Pt(111)/Ta-terminated tungsten carbide-type TaN(0001) / ML-r2SCAN+rVV10 (remark: this method failed a lab check) / interfacial work of separation 6.30 J m-2
V(110)/Nb2C(0001) / ML-r2SCAN+rVV10 (remark: this method failed a lab check) / interfacial work of separation 5.25 J m-2
Au(111)/Nb-terminated Nb2AlC(0001) / ML-r2SCAN+rVV10 (remark: this method failed a lab check) / interfacial work of separation 4.22 J m-2
Cd(0001)/rutile-type SiO2(110) / ML-r2SCAN+rVV10 (remark: this method failed a lab check) / interfacial work of separation 0.52 J m-2
Pd(001)/anatase-type TiO2(001) / ML-r2SCAN+rVV10 (remark: this method failed a lab check) / interfacial work of separation 1.41 J m-2
Ga(010) on TiC(001) (rock salt structure) / ML-r2SCAN+rVV10 (remark: this method failed a lab check) / interfacial work of separation 1.87 J m-2
Cd(0001) on TaN(10−11) (ε-TaN structure) / ML-r2SCAN+rVV10 (remark: this method failed a lab check) / interfacial work of separation 1.62 J m-2
Ga(010)/B-terminated NbB2(0001) / ML-r2SCAN+rVV10 (remark: this method failed a lab check) / interfacial work of separation 2.37 J m-2